## Ni2AgCr4 [R-3m, No. 166]
ML-r2SCAN results
compression modulus: 124 GPa

## La3Cu2In3 [P-62m]
ML-r2SCAN results
compression modulus: 57 GPa

## C12H12N4O7 [P21]
ML-r2SCAN+rVV10 results
compression modulus: 16.3 GPa

## TlScMo2O8 [P-3m1, No. 164]
ML-r2SCAN+rVV10 results
compression modulus: 41.1 GPa

## HfCu4Zn5 [P4/mmm, No. 123]
ML-r2SCAN results
compression modulus: 130 GPa

## Ti2In2N [P63/mmc, No. 194]
ML-PBEsol results
compression modulus: 118 GPa

## Ag4In3 [I4/mmm, No. 139]
ML-r2SCAN results
compression modulus: 76 GPa

## Ba2Sn2GeO6 [Cc, No. 9]
ML-r2SCAN results
compression modulus: 44.1 GPa

## H(SeS3)Cl [P-1]
ML-r2SCAN+rVV10 results
compression modulus: 12.6 GPa

## ThV2Al20 [Fd-3m, No. 227]
ML-r2SCAN results
compression modulus: 103 GPa

## Ba5Pd2AlO11 [P4/mmm]
ML-r2SCAN results
compression modulus: 110 GPa

## Ba3Sr3Cr4Pd4 [P-6m2]
ML-r2SCAN results
compression modulus: 35.3 GPa

## CaSiNi2Ge2F14 [P-1]
ML-r2SCAN results
compression modulus: 28.8 GPa

## Co2Rh [I41/amd, No. 141]
ML-r2SCAN results
compression modulus: 216 GPa

## PtZr3O [R3, No. 146]
ML-r2SCAN+rVV10 results
compression modulus: 168 GPa

## Y2Zr2TiW3O2 [C2/m]
ML-r2SCAN results
compression modulus: 160 GPa

## Ni6Sn2N [Fm-3m, No. 225]
ML-r2SCAN+rVV10 results
compression modulus: 198 GPa

## Ca3Cu8As3P2 [P2/m, No. 10]
ML-LDA results
compression modulus: 105 GPa

## Zn2HfGe [Fm-3m]
ML-r2SCAN results
compression modulus: 113 GPa

## Ba2GdHo3O8 [P1]
ML-r2SCAN results
compression modulus: 124 GPa

## NbIr3Al2 [P4/mmm, No. 123]
ML-r2SCAN results
compression modulus: 260 GPa

## CrTiWS4 [Pca21, No. 29]
ML-r2SCAN results
compression modulus: 105 GPa

## NaAgZrS3 [Cmcm]
ML-r2SCAN results
compression modulus: 44.6 GPa

## Sc6MnCo2Au2 [P1, No. 1]
ML-r2SCAN results
compression modulus: 84 GPa